Within ML-r²SCAN, aluminum dissolved at low concentration in bcc Ta is found to have a solution energy E_sol (elemental solute reference) of -0.41 eV.
Within ML-r²SCAN+rVV10, Al3SiBi3B6O19 [P-1] is found to have a shear modulus of 57 GPa.